Machine-learning estimates, not calculations

Cu(100)/Na3As(0001) | estimated r²SCAN+rVV10 (remark: this method failed a lab check: work of separation) | separation work 0.99 J m⁻²
CaAgAs(10-10)/PrOBr(001) | estimated r²SCAN+rVV10 | separation work 0.46 J m⁻²